Estimates, from a fitted model

# ML-estimated elastic constant C11 [GPa]; ML-estimated Debye temperature Θ_D [kelvins]
Zr3Si = 200 312
Zn₀.₇₄Fe₀.₁₈Mg₀.₀₈Ho₁.₇₉₁Sc₀.₁₉₉O₄ = 230 404
Pb₃CaSb₂O₉ = 140 314
ScSbO₄ = 320 611
Cs₃RuCl₇ = 19 134
Na₂GeCl₆ = 21 197
cubic SbS [No. 225] = 78 205
AlCo4Ga3 = 250 466